Estimates, from a fitted model

Lab notebook, p. 12: Rb7Mg6F19, ML-estimated atomic volume = 13.92 Å^3
fwiw the ML-estimated forbidden gap of ZrS1.88Se0.12 is 1.85 eV